Values estimated by a neural network for known or invented materials

Calculations on Ca3Sc4SnO10 (space group P2/c) with ML-r2SCAN+rVV10 yield a me* of 1.29 m0.
With ML-r2SCAN+rVV10, we obtain for a-(ZnO)0.811(Ga2O3)0.111(SnO2)0.078 (remark: a learned potential made the glass) an E_form of -1.67 eV atom⁻¹.